ML estimates for materials that may not exist:

ML-r2SCAN+rVV10 with HSE06 band edges run on Ag4SiO4(111) deposited on monoclinic Ga2O3(100) finished: E_v(Ag4SiO4) - E_v(Ga2O3) = 1.67 eV
ML-r2SCAN+rVV10 with HSE06 band edges run on CdO(100) deposited on CaI2(0001) finished: E_v(CdO) - E_v(CaI2) = 1.66 eV
ML-r2SCAN+rVV10 with HSE06 band edges run on SnF4(001) deposited on SiO2(101) [P4_12_12] finished: E_v(SnF4) - E_v(SiO2) = -1.61 eV
ML-r2SCAN+rVV10 with HSE06 band edges run on SrNiF6(11-20) deposited on CdTe(110) finished: E_v(SrNiF6) - E_v(CdTe) = -3.47 eV
ML-r2SCAN+rVV10 with HSE06 band edges run on ZnP2(001) deposited on Ge(100) finished: E_v(ZnP2) - E_v(Ge) = -1.19 eV
ML-r2SCAN+rVV10 with HSE06 band edges run on MgI2(0001) deposited on Rb2Te(111) finished: E_v(MgI2) - E_v(Rb2Te) = -2.94 eV
ML-r2SCAN+rVV10 with HSE06 band edges run on Pnnm CaCl2(010) on Amm2 BaTiO3(100) finished: E_v(CaCl2) - E_v(BaTiO3) = 0.24 eV
ML-r2SCAN+rVV10 with HSE06 band edges run on F-43m CuBr(110) on P4mm BaTiO3(110) finished: E_v(CuBr) - E_v(BaTiO3) = 2.20 eV
ML-r2SCAN+rVV10 with HSE06 band edges run on YCuO2(11-22) deposited on SrZn2As2(10-11) finished: E_v(YCuO2) - E_v(SrZn2As2) = -1.91 eV
ML-r2SCAN+rVV10 with HSE06 band edges run on ZnSe(100) deposited on RbLaSe2(0001) finished: E_v(ZnSe) - E_v(RbLaSe2) = -0.40 eV
ML-r2SCAN+rVV10 with HSE06 band edges run on Fm-3m RbH(100) on P4/nmm BiOF(001) finished: E_v(RbH) - E_v(BiOF) = 2.52 eV
ML-r2SCAN+rVV10 with HSE06 band edges run on Zn3As2(001) [P4_2/nmc] deposited on RuP2(101) finished: E_v(Zn3As2) - E_v(RuP2) = 0.32 eV
ML-r2SCAN+rVV10 with HSE06 band edges run on R-3m NiBr2(0001) on P-3m1 SnS2(0001) finished: E_v(NiBr2) - E_v(SnS2) = 0.07 eV
ML-r2SCAN+rVV10 with HSE06 band edges run on AlP(110) deposited on RhN(110) [F-43m] finished: E_v(AlP) - E_v(RhN) = -0.21 eV
ML-r2SCAN+rVV10 with HSE06 band edges run on P-421m BaS3(100) on R-3m KLaTe2(10-14) finished: E_v(BaS3) - E_v(KLaTe2) = -0.82 eV
ML-r2SCAN+rVV10 with HSE06 band edges run on CaF2(111) deposited on CuGaSe2(101) finished: E_v(CaF2) - E_v(CuGaSe2) = -4.91 eV
ML-r2SCAN+rVV10 with HSE06 band edges run on I-42m Cu2ZnSiTe4(110) on Pnma SrZnO2(001) finished: E_v(Cu2ZnSiTe4) - E_v(SrZnO2) = 2.30 eV
ML-r2SCAN+rVV10 with HSE06 band edges run on RbO(011) deposited on SrMg2Sb2(0001) finished: E_v(RbO) - E_v(SrMg2Sb2) = -0.33 eV
ML-r2SCAN+rVV10 with HSE06 band edges run on I4/mmm Sr3Ti2O7(001) on Ama2 Sr2SnS4(100) finished: E_v(Sr3Ti2O7) - E_v(Sr2SnS4) = 0.29 eV
ML-r2SCAN+rVV10 with HSE06 band edges run on RbLuSe2(10-14) deposited on SnSe(010) [Cmcm] finished: E_v(RbLuSe2) - E_v(SnSe) = -0.77 eV
ML-r2SCAN+rVV10 with HSE06 band edges run on Ba3Nb2O8(0001) deposited on CaCO3(10-11) finished: E_v(Ba3Nb2O8) - E_v(CaCO3) = -0.08 eV
ML-r2SCAN+rVV10 with HSE06 band edges run on CaPtO3(110) deposited on Cu2GeSe3(010) finished: E_v(CaPtO3) - E_v(Cu2GeSe3) = -0.67 eV
ML-r2SCAN+rVV10 with HSE06 band edges run on Fm-3m MnSe(100) on F-43m InP(100) finished: E_v(MnSe) - E_v(InP) = 0.15 eV
ML-r2SCAN+rVV10 with HSE06 band edges run on NaF(100) deposited on CsS(011) finished: E_v(NaF) - E_v(CsS) = -4.65 eV